Machine-learning estimates, not calculations

Within ML-HSE06, F occupying one O site directly beside a single As atom replacing Hf in HfO2 [Pca21] is found to have an association energy for As_Hf(-1) + F_O(+1) → As_Hf–F_O(0) of 0.55 eV.